Estimates for ideal, clean interfaces

| Formula | Method | Remark | W_sep [J/m²] |
|---|---|---|---|
| cubic HfO₂(111)/rhombohedral B₆P(101̄1) interface | ML-r²SCAN+rVV10 | - | 1.95 |
| hexagonal WC(101̄0)/orthorhombic V₂B₃(111) interface | ML-r²SCAN+rVV10 | - | 4.22 |
| Ta₃N₅(011)–W(110) interface | ML-r²SCAN+rVV10 | this method failed its lab check | 2.56 |
| monoclinic Ba₂ZnO₃(010)/cubic BaZrO₃(110) interface | ML-r²SCAN+rVV10 | - | 1.05 |
| tetragonal Nb₅Te₄(110)/orthorhombic Ni₂Ge(100) interface | ML-r²SCAN+rVV10 | - | 1.69 |
| rhombohedral PdCoO₂(0001)/monoclinic Pt₃Si(111̄) interface | ML-r²SCAN+rVV10 | - | 4.56 |
| cubic V₃Sn(100)/cubic AcH₂(111) interface | ML-r²SCAN+rVV10 | - | 2 |
| bcc Cs(100)/rock-salt GdSb(100) interface | ML-r²SCAN+rVV10 | - | 0.81 |
| cubic YSe(100)/bcc V(100) interface | ML-r²SCAN+rVV10 | - | 1.94 |
| Imma BaAg2(011) on Fm-3m Ba2MgWO6(111) | ML-r²SCAN+rVV10 | this method failed a lab check: work of separation | 1.41 |
| cubic PbTe(111)/rhombohedral RbSmS₂(0001) interface | ML-r²SCAN+rVV10 | - | 0.55 |
| orthorhombic RuSb₂(110)/rhombohedral InBO₃(101̄4) interface | ML-r²SCAN+rVV10 | - | 0.52 |
| Pmmn TaNi3(100) on I4/mcm Mo5Si3(110) | ML-r²SCAN+rVV10 | - | 4.46 |
| hexagonal Zr₅Ge₃(101̄0)/C49 ZrSi₂(021) interface | ML-r²SCAN+rVV10 | - | 3.13 |
| fcc Co(110)/orthorhombic Zn₂SnO₄(010) [spinel (110)] interface | ML-r²SCAN+rVV10 | this method failed a lab check: work of separation | 2.66 |
| tetragonal V₃B₂(201)/cubic TiCoSb(110) interface | ML-r²SCAN+rVV10 | this method failed a lab check: work of separation | 3.95 |